formula  method  remark  result
PdS(101) on a BeO(101̄0) substrate  ML-r²SCAN+rVV10 with HSE06 band edges  -  valence band step from BeO to PdS 2.57 eV
Fm-3m SrO(100) on R-3m BaNiF6(10-10)  ML-r²SCAN+rVV10 with HSE06 band edges  -  valence band step from BaNiF₆ to SrO 2.79 eV
Ibam Ba2ZnSb2(010) on P21/m PbTi3O7(001)  ML-r²SCAN+rVV10 with HSE06 band edges  -  valence band step from PbTi₃O₇ to Ba₂ZnSb₂ 2.74 eV
C2/c SrGeO3(10-1) on Pnnm CaCl2(100)  ML-r²SCAN+rVV10 with HSE06 band edges  -  valence band step from CaCl₂ to SrGeO₃ -0.10 eV
LaOCl(001) on an YNiBi(100) substrate  ML-r²SCAN+rVV10 with HSE06 band edges  -  valence band step from YNiBi to LaOCl -4.64 eV
KBr(100) on an YPO₄(100) substrate  ML-r²SCAN+rVV10 with HSE06 band edges  -  valence band step from YPO₄ to KBr 1.17 eV
I41/a BaMoO4(101) on Fm-3m Na2Te(111), fit 3  ML-r²SCAN+rVV10 with HSE06 band edges  -  valence band step from Na₂Te to BaMoO₄ -3.10 eV
KLuS₂(101̄4) on a cubic C(110) substrate  ML-r²SCAN+rVV10 with HSE06 band edges  -  valence band step from C to KLuS₂ -0.25 eV
Fm-3m RbCl(100) on Cmcm Ca3VN3(100)  ML-r²SCAN+rVV10 with HSE06 band edges  -  valence band step from Ca₃VN₃ to RbCl -4.69 eV
PtF₄(110) on a Rh₂O₃(001) substrate  ML-r²SCAN+rVV10 with HSE06 band edges  -  valence band step from Rh₂O₃ to PtF₄ -0.34 eV
SrSb₂O₆(101̄2) on a CaMg₂Bi₂(101̄1) substrate  ML-r²SCAN+rVV10 with HSE06 band edges  -  valence band step from CaMg₂Bi₂ to SrSb₂O₆ -4.76 eV
CdZnTe₂(112) [zincblende (110)] on a CuGaSe₂(110) substrate  ML-r²SCAN+rVV10 with HSE06 band edges  -  valence band step from CuGaSe₂ to CdZnTe₂ 0.01 eV
NaYS₂(101̄4) on a CuInTe₂(103) substrate  ML-r²SCAN+rVV10 with HSE06 band edges  -  valence band step from CuInTe₂ to NaYS₂ -1.71 eV
InSe(0001) [P6̄m2] on an InSe(0001) [P6₃/mmc] substrate  ML-r²SCAN+rVV10 with HSE06 band edges  -  valence band step from the substrate to the film 0.07 eV
LiB₃O₅(100) on a 4H SiC(112̄0) substrate  ML-r²SCAN+rVV10 with HSE06 band edges  -  valence band step from SiC to LiB₃O₅ -3.55 eV
CuCl(110) on an Ag₂SiO₃(001) substrate  ML-r²SCAN+rVV10 with HSE06 band edges  -  valence band step from Ag₂SiO₃ to CuCl 0.63 eV
Bi₂TeO₆(110) on a MoSe₂(0001) substrate, coincidence cell 2  ML-r²SCAN+rVV10 with HSE06 band edges  -  valence band step from MoSe₂ to Bi₂TeO₆ -1.75 eV
NaMgF₃(010) on a CaS₂(001) [I4/mmm] substrate  ML-r²SCAN+rVV10 with HSE06 band edges  -  valence band step from CaS₂ to NaMgF₃ -4.15 eV
I-4m2 KGa3(112) on R-3m RbTmS2(0001)  ML-r²SCAN+rVV10 with HSE06 band edges  4f levels left out  valence band step from RbTmS₂ to KGa₃ 1.20 eV
BaGeO₃(001) on a trigonal Si₃N₄(101̄0) substrate  ML-r²SCAN+rVV10 with HSE06 band edges  -  valence band step from Si₃N₄ to BaGeO₃ -2.22 eV
F-43m GaP(110) on P63mc GaN(11-20)  ML-r²SCAN+rVV10 with HSE06 band edges  -  valence band step from GaN to GaP 1.16 eV
Ga₂AsP(001) [zincblende (100)] on a PbS(100) substrate  ML-r²SCAN+rVV10 with HSE06 band edges  -  valence band step from PbS to Ga₂AsP 0.16 eV
NiSi₃P₄(102) on a PbZrO₃(100) substrate, coincidence cell 2  ML-r²SCAN+rVV10 with HSE06 band edges  -  valence band step from PbZrO₃ to NiSi₃P₄ 1.15 eV
RuGe(110) on a PbS(100) substrate  ML-r²SCAN+rVV10 with HSE06 band edges  -  valence band step from PbS to RuGe 0.26 eV
KMgF₃(100) on a PtS(110) substrate  ML-r²SCAN+rVV10 with HSE06 band edges  -  valence band step from PtS to KMgF₃ -4.46 eV
Bi₂Se₃(0001) on a K₃P(0001) substrate, coincidence cell 2  ML-r²SCAN+rVV10 with HSE06 band edges  -  valence band step from K₃P to Bi₂Se₃ -0.79 eV
CaGeN₂(001) on a SrNb₂O₆(010) substrate, coincidence cell 2  ML-r²SCAN+rVV10 with HSE06 band edges  -  valence band step from SrNb₂O₆ to CaGeN₂ 2.26 eV
P63mc PbI2(0001) [4H polytype] on R-3m RbHoSe2(10-11)  ML-r²SCAN+rVV10 with HSE06 band edges  4f levels left out  valence band step from RbHoSe₂ to PbI₂ -1.54 eV
Sm₂O₂Se(011̄1) on a HfS₃(001) substrate  ML-r²SCAN+rVV10 with HSE06 band edges  4f levels left out  valence band step from HfS₃ to Sm₂O₂Se 1.43 eV
SrZn₂As₂(101̄1) on an InSe(0001) [P6̄m2] substrate  ML-r²SCAN+rVV10 with HSE06 band edges  -  valence band step from InSe to SrZn₂As₂ 1.56 eV
MgF₂(101) on a RuAl₂(001) substrate, coincidence cell 2  ML-r²SCAN+rVV10 with HSE06 band edges  -  valence band step from RuAl₂ to MgF₂ -6.69 eV
InBr(010) on an IrAs₃(100) substrate  ML-r²SCAN+rVV10 with HSE06 band edges  -  valence band step from IrAs₃ to InBr -0.75 eV